Machine-learning estimates, not calculations

4H-SiC, Cl_C-N_i pair | ML-estimated HSE06 (remark: shallow levels aren't counted) | CBM-referenced depth of ε(0/-1) 0.21 eV
α-Al2O3 (R-3c), Li_Al substitution next to interstitial Mn | ML-predicted HSE06 | binding energy associated with Li_Al(0) + Mn_i(+3) → Li_Al–Mn_i(+3) 2.87 eV
m-HfO2, C substituting for Hf in the first coordination shell of substitutional Si on the Hf site | ML-predicted HSE06 | energy released by the reaction C_Hf(-2) + Si_Hf(-1) → C_Hf–Si_Hf(-3) 0.95 eV